Surrogate-model predictions for possibly hypothetical materials

Th5N4H8 (space group P-1), v_N⁰, at the N-rich extreme; ML-r2SCAN; defect formation energy: 3.9 eV
GaP1−xSbx (x = 0.8125)/In0.125Al0.3125Ga0.5625As0.5625P0.4375 on a (001) In0.25Al0.75As substrate; ML-HSE06 + SOC (remark: this method failed a lab check); electron barrier from the first layer into the second: -0.1 eV
Gd3ScN4 (space group R-3m); ML-HSE06; electronic permittivity: 9
HfRh/c-BN(110) interface; ML-r2SCAN with HSE06 band edges (remark: this method failed a lab check); electron barrier: 3.0 eV
Al0.0625Ga0.9375As0.5Sb0.5/In0.75Al0.25As0.4375P0.5625 on a (001) InP substrate; ML-HSE06 + SOC (remark: this method failed a lab check); electron barrier from the first layer into the second: -0.1 eV
PbMg–Al2O3 interface; ML-r2SCAN (remark: a learned potential made the glass); unrelaxed work of separation: 1.3 J/m²
SrHfO3(001) covered by Co(0001); ML-r2SCAN+rVV10 with HSE06 band edges; electron barrier: 2.0 eV
Ca2CdTeS2 (space group Cmc21), S interstitial migration, path: the easiest; ML-HSE06 on a learned potential's paths; migration barrier: 0.6 eV
In(101) on KCl(001) (rock salt structure); ML-r2SCAN+rVV10 with HSE06 band edges; electron barrier: 2.7 eV
AgHg2BS4 (space group Pmn21), Ge_B; an ML model of the study of a defect (r2SCAN, against HSE06's band edges) (remark: further charges may be stable); defect's formation energy in mid-gap, under the growth that favours it: 0.0 eV
MnSiAl3 (space group R-3m); ML-r2SCAN; energy of formation: -0.1 eV/atom
MgAl7Zn4Ga16 (space group P21/m); ML-r2SCAN; predicted band gap: 0.0 eV
La2Au2In3 (space group P4/mmm); ML-r2SCAN; plasma frequency: 3.9 eV
diyttrium trisulfide (space group C2/m), temperature: 300; ML-r2SCAN; mean lattice thermal conductivity with one isotope of each element at 300 K by the Boltzmann equation in r2SCAN: 4 W/(m K)
trizirconium tetranitride (space group I-43d); ML-r2SCAN; energy of formation: -1.8 eV/atom
InYAu (space group Fmmm); ML-r2SCAN; energy of formation: -0.8 eV/atom
Hg0.1875Cd0.8125S0.875Se0.125/In0.4375Al0.5625As0.5P0.5 on a (001) GaSb substrate; ML-HSE06 + SOC (remark: this method failed a lab check); electron barrier from the first layer into the second: 0.8 eV
NiCu15 (space group P-6m2), (11-22) slab; ML-r2SCAN; adsorption energy of H by r2SCAN: -0.5 eV
KBCF6 (space group P21/c), (010) surface, from the bulk band edges; ML-HSE06; ionization energy: 9.8 eV
PrAlO3(10-14) [R-3c]/SrSnO3(001) [Pnma] heterojunction; ML-r2SCAN+rVV10 with HSE06 band edges (remark: 4f levels left out); valence offset (film less substrate): 0.3 eV
Cu3P11 (space group Cm); ML-r2SCAN+rVV10; mean linear thermal expansion at 300 K: 9 ppm/K
scandium oxide hydroxide (space group Pnma); ML-r2SCAN+rVV10; energy of formation: -2.9 eV/atom
Mg5Rh6Ge (space group Immm), (001) surface; ML-r2SCAN; work function: 4.2 eV
LaCoN2 (space group P-62m); ML-r2SCAN; predicted band gap: 0.0 eV
CsKBi2O4 (space group C2); ML-r2SCAN (remark: without LO-TO splitting); top optical phonon: 602 cm-1
LaPd3/AlGaN2(10-10) interface; ML-r2SCAN with HSE06 band edges (remark: this method failed a lab check); electron barrier: 2.1 eV
Cd in Al at 400 K; ML-r2SCAN; free energy of segregation to grain boundaries: -0.4 eV
BaSi3O4 (space group P-62c); ML-r2SCAN; hole mass: 1.0 m_e
P63/mmc Cr2AlC(10-10) on P-3m1 CaZn2P2(0001); ML-r2SCAN+rVV10 (remark: this method failed a lab check); work of separation: 1.1 J/m²
SrZrO3 (space group R-3c), Al on Zr's site; ML-r2SCAN with HSE06 band edges (remark: further charges may be stable); transition level above valence band (0/-1): 1.1 eV
HfSi2(010) [Cmcm] contact to SiO2(10-10) [P3221]; ML-r2SCAN+rVV10 with HSE06 band edges (remark: this method failed a lab check); electron barrier: 3.1 eV
Sr7Sn(CoO3)6 (space group R-3), Sb_Sn; ML-HSE06 (remark: further charges may be stable); transition level above valence band (+1/0): 2.4 eV